| compound | symmetry | case | functional | remark | result |
|---|---|---|---|---|---|
| CsTbZnSe3 | Cmcm | Mg on Tb's site | ML-r2SCAN+rVV10 with HSE06 band edges | further charges may be stable; 4f levels left out | E(0/1−) - E_VBM 0.6 eV |
| La3Rh4Zn4 | Immm | - | ML-r2SCAN | - | bulk modulus B0 98 GPa |
| I4mm BaSrTi2O6(110) [perovskite (100)] on P63/mmc Mg(10-11), fit 3 | - | - | ML-r2SCAN+rVV10 | this method failed a lab check | work of separation 1.7 J/m^2 |
| Hf4ZrC4 | C2/m | - | ML-r2SCAN | - | modulus of rigidity 151 GPa |
| Ge2Be | I4/mcm | - | ML-r2SCAN | - | formation energy 0.2 eV atom⁻¹ |
| Os(0001)–YF3(111) interface | - | - | ML-r2SCAN+rVV10 with HSE06 band edges | - | electron Schottky barrier 4.4 eV |
| largely disordered La3Ta on an amorphous HfO2 substrate | - | - | ML-r2SCAN | a learned potential made the glass | ideal work of separation with unrelaxed surfaces 3.6 J/m^2 |
| GaCaAgZn2Si | P4bm | - | ML-r2SCAN | - | formation energy -0.3 eV atom⁻¹ |
| Nb(110) on C(001) (diamond structure) | - | - | ML-r2SCAN+rVV10 | this method failed a lab check | work of separation 4.4 J/m^2 |
| CaYb2O4 | Pnma | - | ML-r2SCAN | - | average electron effective mass 25 m_0 |
| Zn2CoF6 | R3 | fluorine vacancy diffusion, ion charge: -1, path: the easiest | ML-HSE06 on a learned potential's paths | - | diffusion barrier 0.4 eV |
| Mg2Sc7Co16Ir7 | P4/mmm | - | ML-r2SCAN | - | ħω_p 3.1 eV |
| Ni5B2 | C2/c | - | ML-r2SCAN | - | ħω_p 3.4 eV |
| (311) Lu2ZnO4 surface | C2/m | from the bulk band edges | ML-HSE06 | - | ionization potential (IP) 6.6 eV |
| SrIn2GeO6 | Ibca | (100) surface | ML-r2SCAN | - | E_surf 1.1 J/m^2 |
| NiZr2CO6 | R3 | - | ML-r2SCAN+U | - | mh* 6 m_0 |
| LaCrO4Cl | P21/c | - | ML-r2SCAN+U | - | bulk modulus B0 61 GPa |
| ScTaO4(010) covered by Li2PdO2(001) | - | - | ML-r2SCAN+rVV10 | this method failed a lab check | work of separation 1.4 J/m^2 |
| Cr5Si3 | I4/mcm | (001) surface | ML-r2SCAN | - | vacuum work function 4.2 eV |
| junction between InxAl1−xP (x = 0.0625) and In0.0625Al0.9375As0.5625P0.4375, strained to Al0.5Ga0.5P (001) | - | - | ML-HSE06 with spin–orbit coupling | this method failed a lab check | barrier height for electrons going from In0.0625Al0.9375P to In0.0625Al0.9375As0.5625P0.4375 0.0 eV |
| junction between AlxGa1−xSb (x = 0.375) and GaAs1−xSbx (x = 0.5625), strained to GaSb (110) | - | - | ML-HSE06 with spin–orbit coupling | this method failed a lab check | barrier height for electrons going from Al0.375Ga0.625Sb to GaAs0.4375Sb0.5625 -0.9 eV |
| InGaP2(110) with a TiN overlayer | - | - | ML-r2SCAN | - | interfacial energy 1.8 J/m^2 |
| NH4Br | P4/nmm | - | ML-r2SCAN+rVV10 | - | mh* 2.3 m_0 |
| Cs2HgSbBr6 | Fm-3m | - | ML-r2SCAN+rVV10 | - | formation energy -1.2 eV atom⁻¹ |
| C24H26N6O4 | P-1 | - | ML-r2SCAN+rVV10 | - | mh* 8 m_0 |
| Ir(001)–C-terminated Ti3AlC(111) interface | - | - | ML-r2SCAN+rVV10 | this method failed a lab check | work of separation 5.9 J/m^2 |
| Au2SAs | Cmcm | neutral vacant sulfur site, under sulfur-rich conditions | ML-r2SCAN | - | defect formation energy 1.1 eV |
| Li2SrPbSb2 | P-3m1 | - | ML-r2SCAN and r2SCAN+rVV10 | - | high-frequency dielectric constant ε∞ 17 |
| Cu3Si2GeB3Se12 | F222 | - | ML-r2SCAN+rVV10 | - | modulus of rigidity 33 GPa |
| CaAcAgTe3 | P21/m | (001) surface | ML-r2SCAN+rVV10 | - | ionization potential (IP) 5.3 eV |
| PbTiO3/LaAlO3 on LaAlO3(001) | - | - | an ML model of a dielectric-dependent hybrid with spin–orbit coupling | this method failed a lab check | barrier height for holes going from PbTiO3 to LaAlO3 1.4 eV |
| Ge(100) with a TiC overlayer | - | - | ML-r2SCAN | - | interfacial energy 1.0 J/m^2 |